ML-r²SCAN+rVV10 gives amorphous Si67Zn17Al16 oxide (remark: a learned potential made the glass) a volumetric mass density of 2.67 g/cc.

ML-r²SCAN+rVV10 predicts that a-HfAlZrSiOxNy (Hf:Al:Zr:Si = 88:7:3:2, O:N = 27:73) (remark: a learned potential made the glass) has a volumetric mass density of 9.68 g/cc.

ML-r²SCAN+rVV10 gives a-HfSiAlOxNy (Hf:Si:Al = 42:35:23, O:N = 94:6) (remark: a learned potential made the glass) a volumetric mass density of 5.69 g/cc.

ML-r²SCAN+rVV10 predicts that a-Sb0.16Te0.52Se0.32 (remark: a learned potential made the glass) has a volumetric mass density of 5.48 g/cc.

ML-r²SCAN+rVV10 gives a-AlBaOxNy (Al:Ba = 66:34, O:N = 50:50) (remark: a learned potential made the glass) a volumetric mass density of 4.20 g/cc.

ML-r²SCAN+rVV10 predicts that a-Hf0.81Sc0.19O1.905 (remark: a learned potential made the glass) has a volumetric mass density of 8.61 g/cc.

ML-r²SCAN+rVV10 predicts that amorphous Ta98W2 oxide (remark: a learned potential made the glass) has a volumetric mass density of 7.43 g/cc.

ML-r²SCAN gives a-Ni0.53Nb0.03B0.44 (remark: a learned potential made the glass) a volumetric mass density of 7.42 g/cc.

ML-r²SCAN+rVV10 gives a-Hf0.29Zn0.25Si0.24Sn0.22O1.75 (remark: a learned potential made the glass) a volumetric mass density of 6.22 g/cc.

ML-r²SCAN+rVV10 gives a-Ge0.46As0.13Te0.07Se0.34 (remark: a learned potential made the glass) a volumetric mass density of 4.90 g/cc.

ML-r²SCAN+rVV10 gives a-Ge0.11Te0.25Se0.64 (remark: a learned potential made the glass) a volumetric mass density of 4.67 g/cc.

ML-r²SCAN+rVV10 gives a-Pb0.08Ge0.25Sb0.15Se0.52 (remark: a learned potential made the glass) a volumetric mass density of 5.17 g/cc.

ML-r²SCAN+rVV10 gives a-Zn0.49In0.22Si0.16Sn0.13O1.4 (remark: a learned potential made the glass) a volumetric mass density of 5.54 g/cc.

ML-r²SCAN+rVV10 predicts that a-Al0.25Ge0.14Se0.61 (remark: a learned potential made the glass) has a volumetric mass density of 4.03 g/cc.

ML-r²SCAN+rVV10 gives a-Si0.66Na0.18Ge0.16O1.73 (remark: a learned potential made the glass) a volumetric mass density of 2.59 g/cc.

ML-r²SCAN+rVV10 gives amorphous Si75Al25 oxynitride with 55% N (remark: a learned potential made the glass) a volumetric mass density of 2.89 g/cc.

ML-r²SCAN+rVV10 predicts that a-Si–Se (20 at.% Si and 80 at.% Se) (remark: a learned potential made the glass) has a volumetric mass density of 3.67 g/cc.

ML-r²SCAN+rVV10 gives amorphous Si90Zr10 oxynitride with 63% N (remark: a learned potential made the glass) a volumetric mass density of 3.14 g/cc.

ML-r²SCAN+rVV10 gives a-Ti0.58Zr0.42O2 (remark: a learned potential made the glass) a volumetric mass density of 4.65 g/cc.

ML-r²SCAN predicts that amorphous Ni51P23Zn15Cu11 (remark: a learned potential made the glass) has a volumetric mass density of 7.61 g/cc.

ML-r²SCAN+rVV10 predicts that a-Ga0.85In0.1B0.05O1.5 (remark: a learned potential made the glass) has a volumetric mass density of 5.31 g/cc.

ML-r²SCAN+rVV10 gives a-Zr0.7Sn0.3O2 (remark: a learned potential made the glass) a volumetric mass density of 5.79 g/cc.

ML-r²SCAN+rVV10 gives amorphous As23In19Se58 (remark: a learned potential made the glass) a volumetric mass density of 4.98 g/cc.

ML-r²SCAN+rVV10 gives a-Te0.33Nb0.3Zn0.22Ti0.15O1.93 (remark: a learned potential made the glass) a volumetric mass density of 4.98 g/cc.